Approximate values from a learned model

1. AgOs2I3F6 (space group P-6m2): ML-DFT (r2SCAN) estimated energy band gap 0.24 eV
2. tetragonal YSi2(101) on top of hexagonal LaSeF(10-12): ML-r2SCAN+rVV10 (remark: this method failed a lab check) interface separation energy 1.10 J m⁻²
3. tellurium scandium oxynitride glass (Sc/(Te+Sc) = 0.37, N/(N+O) = 0.37): ML-DFT (r2SCAN) (remark: a learned potential made the glass) ΔE_form -1.54 eV atom⁻¹
4. MgZn4Bi (space group No. 216), neutral magnesium-site vacancy (V_{Mg}), Mg-rich: ML-r2SCAN+rVV10 energy of formation 0.04 eV
5. Cu2Zr2O5 (space group No. 2): ML-r2SCAN, quasi-harmonic to first order αV/3 at 300 K (r2SCAN) 5.3 ×10⁻⁶ K⁻¹
6. amorphous As87Mg7Sr6 oxynitride with 14% N: an ML model of a learned potential mass density (ρ) 3.88 g cm⁻³
7. HfAs2O7 (space group No. 205): ML-DFT (r2SCAN) effective mass of electrons 0.55 mₑ
8. cubic LiCl(100)/rhombohedral BaTiF6(11-20) interface: ML-r2SCAN+rVV10 with HSE06 band edges valence-band edge of LiCl above that of BaTiF6 3.03 eV
9. AgAu4Bi (space group No. 216): ML-DFT (r2SCAN) incompressibility 115 GPa
10. HfSc4TiCo (space group No. 139), (103) face: an ML model of the study of adsorption in HSE06+D4 (starting from r2SCAN's structures) adsorption energy E_ads of CO calculated using HSE06 with the D4 dispersion correction -3.83 eV
11. amorphous Al37Ta38S25 oxide: an ML model of a learned potential mass density (ρ) 4.48 g cm⁻³
12. Ba0.5Pb0.5HfO3/Sr0.5Pb0.5HfO3 on BaZrO3(001): an ML model of a dielectric-dependent hybrid + spin-orbit coupling (remark: this method failed a lab check) valence-band edge of Ba0.5Pb0.5HfO3 above that of Sr0.5Pb0.5HfO3 -0.22 eV
13. Pa9Ir4O3 (space group No. 194), Ir_Pa–Pa_Ir double antisite, charge: 0: ML-DFT (r2SCAN) formation energy of a close antisite pair 2.87 eV
14. K3Ca2Br2Cl5 (space group Pmc21): ML-r2SCAN+rVV10 mh* 6.2 mₑ
15. YZr5N4 (space group C2/m): ML-r2SCAN, quasi-harmonic to first order αV/3 at 300 K (r2SCAN) 6.3 ×10⁻⁶ K⁻¹
16. BeTi on amorphous HfO2: ML-DFT (r2SCAN) (remark: a learned potential made the glass) unrelaxed W_sep 3.90 J m⁻²
17. Hf(0001) on top of ZnAl2O4(001): ML-r2SCAN+rVV10 (remark: this method failed a lab check) work of interfacial separation per unit area 1.94 J m⁻²
18. Na2PtSe2 (space group Cmc21), V on Pt's site: ML-hybrid DFT (HSE06) (remark: further charges may be stable) ε(0/+) − Ev 0.44 eV
19. amorphous Y46Si43Bi11 oxide: ML-r2SCAN+rVV10 (remark: a learned potential made the glass) per-atom formation energy -3.27 eV atom⁻¹
20. BaMoO4 (space group No. 88): ML-r2SCAN+U static dielectric constant κ 9.5
21. Y4Ni3Pd (space group Pmm2), (011) surface: ML-DFT (r2SCAN) specific surface energy 1.25 J m⁻²
22. La2NiGeP2 (space group No. 69), (011) face: ML-DFT (r2SCAN) specific surface energy 1.00 J m⁻²
23. ML antimonene contacted by V(110): ML-r2SCAN+rVV10 with HSE06 band edges (remark: this method failed a lab check) n-type SBH 0.79 eV
24. In0.3125Ga0.6875As0.9375Sb0.0625/In0.125Ga0.875As0.125Sb0.875 heterojunction, coherently strained to (001)-oriented AlAs0.25Sb0.75: ML-HSE06 + spin-orbit coupling (remark: this method failed a lab check) conduction-band edge of In0.125Ga0.875As0.125Sb0.875 above that of In0.3125Ga0.6875As0.9375Sb0.0625 0.63 eV
25. RbMgAlF6 (space group No. 2): ML-hybrid DFT (HSE06) estimated energy band gap 9.34 eV
26. ML GaTe contacted by Rh(100): ML-r2SCAN+rVV10 unrelaxed work of adhesion 1.64 J m⁻²
27. Sr3Cd2O5 (space group No. 63): ML-DFT (r2SCAN) ΔEf -2.27 eV atom⁻¹
28. KLa2NbO6 (space group No. 12): ML-DFT (r2SCAN) ε∞ 3.87
29. ordered Hg0.8Zn0.2Se (space group No. 160), (11-20) face, from the bulk band edges: ML-r2SCAN+rVV10 ionization energy 5.44 eV
30. ordered Cd0.2Zn0.8Se (space group No. 156): ML-HSEsol (remark: without LO-TO splitting) highest optical phonon frequency at Γ 255 cm-1
31. La3Re on HfO2: ML-DFT (r2SCAN) (remark: a learned potential made the glass; this method failed a lab check) metal gate effective work function 3.28 eV
32. α-Co2Si(001) on top of anosovite-type Ta3N5(110): ML-r2SCAN+rVV10 (remark: this method failed a lab check) interface separation energy 2.34 J m⁻²